Estimated by a model fitted to DFT

hexagonal La(0001) with a hexagonal Ru(10-10) overlayer by surrogate r2SCAN+rVV10 -> work of separation 4 J/m²